Machine-learning estimates, not calculations

{"formula": "rhombohedral RbDyO2(10-14)/cubic RbI(100) stack", "xc": "ML-r2SCAN+rVV10", "W_sep [J/m2]": 0.29}
{"formula": "hexagonal YSi2(10-11)/cubic K(100) stack", "xc": "ML-r2SCAN+rVV10", "W_sep [J/m2]": 0.75}
{"formula": "R-3c NaNO3(0001) on Fd-3m C(111)", "xc": "ML-r2SCAN+rVV10", "W_sep [J/m2]": 1.98}
{"formula": "Fm-3m Pd(111) on I4/m Hf5Te4(110)", "xc": "ML-r2SCAN+rVV10", "W_sep [J/m2]": 2.8}
{"formula": "cubic NbO(100)/hexagonal K3As(0001) stack", "xc": "ML-r2SCAN+rVV10", "remark": "this method failed a lab check: work of separation", "W_sep [J/m2]": 0.93}
{"formula": "P21/m HfTe3(001) on R-3 Pd20Te7(01-12)", "xc": "ML-r2SCAN+rVV10", "W_sep [J/m2]": 0.99}
{"formula": "hexagonal YSi2(11-20)/hexagonal PbI2(0001) [4H polytype] stack", "xc": "ML-r2SCAN+rVV10", "remark": "this method failed a lab check: work of separation", "W_sep [J/m2]": 0.34}
{"formula": "La(111)/FeSi-structured RhSi(001) stack", "xc": "ML-r2SCAN+rVV10", "remark": "this method has passed no lab check, and failed one on pairs that react", "W_sep [J/m2]": 3.02}
{"formula": "cubic La(111)/orthorhombic HfGe2(001) stack", "xc": "ML-r2SCAN+rVV10", "W_sep [J/m2]": 2.53}
{"formula": "orthorhombic BaCu4S3(010)/tetragonal CaWO4(001) stack", "xc": "ML-r2SCAN+rVV10", "W_sep [J/m2]": 0.48}
{"formula": "orthorhombic Cu2CdSiSe4(110)/triclinic HfZrO4(101) [baddeleyite (-101)] stack", "xc": "ML-r2SCAN+rVV10", "W_sep [J/m2]": 0.56}
{"formula": "cubic FeCo(110)/orthorhombic W2C(010) stack", "xc": "ML-r2SCAN+rVV10", "W_sep [J/m2]": 4.61}
{"formula": "orthorhombic Ni3B(001)/orthorhombic W2C(010) stack", "xc": "ML-r2SCAN+rVV10", "W_sep [J/m2]": 5.09}
{"formula": "P63/mmc PtSn(10-11) on Fm-3m InTe(111)", "xc": "ML-r2SCAN+rVV10", "W_sep [J/m2]": 1.75}
{"formula": "P63/mmc Ru(10-11) on P6/mmm MgB2(10-11)", "xc": "ML-r2SCAN+rVV10", "W_sep [J/m2]": 4.33}
{"formula": "hexagonal MoC(10-11)/hexagonal NbSe2(0001) stack", "xc": "ML-r2SCAN+rVV10", "W_sep [J/m2]": 1.73}